Predictions of a model fitted to DFT for known or invented materials (not first-principles results)

ML-DFT (r2SCAN) run on BaAgScSe3 [Cmcm, #63], T = 300 K finished: lattice thermal conductivity κl in the absence of isotopic disorder = 1.43 W/m-K